Estimated by a model fitted to DFT

film of R-3m Ti5Al2C3(0001) on Pnma YScO3(001) by estimated r²SCAN+rVV10 (remark: this method failed a lab check: work of separation) -> work of separation 2.6 J/m²
Cu3Au(111) on Ta2B(101) (CuAl2 structure) by estimated r²SCAN+rVV10 (remark: this method has passed no lab check, and failed one on pairs that react) -> work of separation 4 J/m²
film of Pnma BaBr2(100) on I4/mmm Ca4P2O(001) by estimated r²SCAN+rVV10 -> work of separation 0.3 J/m²
film of Pm-3m TmTl(111) on Fm-3m CsH(100) by estimated r²SCAN+rVV10 (remark: this method failed a lab check: work of separation) -> work of separation 0.8 J/m²
W(110) in contact with TiSi(210) (FeB type) by estimated r²SCAN+rVV10 (remark: this method has passed no lab check, and failed one on pairs that react) -> work of separation 4.2 J/m²
film of P6_3/mmc Hf(10-10) on Pm-3m TiRu(110) by estimated r²SCAN+rVV10 -> work of separation 4.5 J/m²
Pm-3m TiRe(100) on R-3m RbNdS2(0001) by estimated r²SCAN+rVV10 (remark: this method failed a lab check: work of separation) -> work of separation 0.5 J/m²
Ta(110) in contact with SiC(11−20) (4H structure) by estimated r²SCAN+rVV10 (remark: this method failed its lab check) -> work of separation 4.2 J/m²
film of P4/mmm MnIr(110) on Fm-3m ScB12(100) by estimated r²SCAN+rVV10 -> work of separation 4.7 J/m²
film of Pnma PtSi(101) on P-6m2 InSe(0001) by estimated r²SCAN+rVV10 (remark: this method failed a lab check: work of separation) -> work of separation 0.5 J/m²
film of I4/mmm Dy2O2Te(103) on Fd-3m ZnGa2O4(110) by estimated r²SCAN+rVV10 -> work of separation 1.3 J/m²
film of Pnnm CrB4(001) on Cmc2_1 Mg2PN3(100) by estimated r²SCAN+rVV10 (remark: this method failed a lab check: work of separation) -> work of separation 1.9 J/m²
film of Pm-3m ThRh3(110) on Fm-3m VN(100) by estimated r²SCAN+rVV10 -> work of separation 3 J/m²
film of Pm-3m NdB6(111) on P-3m1 MgBr2(0001) by estimated r²SCAN+rVV10 (remark: this method failed a lab check: work of separation) -> work of separation 0.3 J/m²
P213 PdGa(110) on F-43m ZnSe(110) by estimated r²SCAN+rVV10 (remark: this method failed a lab check: work of separation) -> work of separation 0.9 J/m²
film of Imm2 SrSi6N8(100) on Fm-3m PbTe(100) by estimated r²SCAN+rVV10 -> work of separation 1 J/m²
film of Fm-3m Ir(111) on Pnma PtSi(011) by estimated r²SCAN+rVV10 -> work of separation 3.7 J/m²
Fm-3m Pd(100) on I-42d CdGeAs2(101) by estimated r²SCAN+rVV10 (remark: this method failed a lab check: work of separation) -> work of separation 2.5 J/m²
film of I4_1/amd Sn(110) on Im-3m Nb(100) by estimated r²SCAN+rVV10 -> work of separation 3.3 J/m²
film of R-3m Y2C(10-14) on R-3c LaAlO3(11-20) by estimated r²SCAN+rVV10 (remark: this method failed a lab check: work of separation) -> work of separation 1.7 J/m²
Y(0001) in contact with TiB(210) (FeB type) by estimated r²SCAN+rVV10 (remark: this method has passed no lab check, and failed one on pairs that react) -> work of separation 3.1 J/m²
film of I-42d AgGaTe2(110) on I4_1/amd HfSiO4(110) by estimated r²SCAN+rVV10 -> work of separation 0.4 J/m²
film of Imm2 Cu2GeTe3(101) on R-3m LiCoO2(0001) by estimated r²SCAN+rVV10 (remark: this method failed a lab check: work of separation) -> work of separation 0.5 J/m²
film of P6/mmm YbSi2(10-11) on Fm-3m NaBr(100) by estimated r²SCAN+rVV10 (remark: this method failed a lab check: work of separation) -> work of separation 0.3 J/m²
film of Pm-3m NbO(100) on Fd-3m LiZn(100) by estimated r²SCAN+rVV10 -> work of separation 3.2 J/m²
film of I4/mmm Gd2BiO2(101) on Fm-3m Ag(110) by estimated r²SCAN+rVV10 -> work of separation 1.2 J/m²
film of R-3c TeO3(01-12) on Pa-3 MgTe2(100) by estimated r²SCAN+rVV10 -> work of separation 2 J/m²
film of Pm-3n Nb3Te(110) on Cmcm CaTi2O4(001) by estimated r²SCAN+rVV10 -> work of separation 2.5 J/m²
film of Immm V3B4(001) on P4_2/nmc HgI2(001) by estimated r²SCAN+rVV10 (remark: this method failed a lab check: work of separation) -> work of separation 1.5 J/m²
film of Pm-3n Mo3Ge(100) on Pcca BiGaO3(100) by estimated r²SCAN+rVV10 (remark: this method failed a lab check: work of separation) -> work of separation 2.3 J/m²
P6/mmm YSi2(10-11) on P63/m Si3N4(10-10) by estimated r²SCAN+rVV10 (remark: this method failed a lab check: work of separation) -> work of separation 2.2 J/m²
film of Pbcn W2C(101) on R3m NiS(11-20) by estimated r²SCAN+rVV10 -> work of separation 3.1 J/m²